Estimates, from a fitted model

Columns: ML-estimated enthalpy of formation [eV/atom]; ML-estimated bulk modulus [GPa]; ML-estimated total thermal conductivity [W/(m K)]; ML-estimated volume per atom [Å³ per atom]; ML-estimated Young's modulus [gigapascals]
ErCoW₂O₉ = -2.44 141 2.29 11.8 150
nickel dihydride (NiH₂) = 0.01 144 40.3 5.8 160
BaFe₂CuO₅ = -1.88 98 3.20 13.0 120
Cr₀.₉₃V₀.₀₇O₂ = -2.14 224 8.2 9.6 250
YO₃Rh = -2.50 195 5.5 11.3 220
SnBMo = -0.23 167 20.7 14.4 250
Li2FeO2 = -1.86 82 4.34 9.4 120
RbLi₃Si₂Se₆ = -1.07 23.8 0.99 25 29